## Ba8RhAg2Au (P2/m)
ML-r2SCAN meta-GGA results
cohesive energy: 2.82 eV/atom

## tetragonal Cu2Pd9Nb (P4/mmm, tetragonal)
ML-r2SCAN meta-GGA results
interband ε2 (0.5 eV): 103

## tetragonal CuRaSF (P4/nmm, tetragonal)
ML-r2SCAN meta-GGA results
distance to the next conduction band of its spin: 0.25 eV

## cubic Sn4Sc18O5 (Pn-3m, cubic)
ML-r²SCAN+rVV10 results
permittivity at 633 nm (ε2): 13.0